Values estimated by a neural network.

Formula  Space group  Theory  Result
Sr2SnSe3  Immm  ML-r2SCAN+rVV10  minimum lattice thermal conductivity 0.52 W/(m K)
Mg₂CdTe₂O  Imm2  ML-r2SCAN+rVV10  cohesive energy 3.4 eV/atom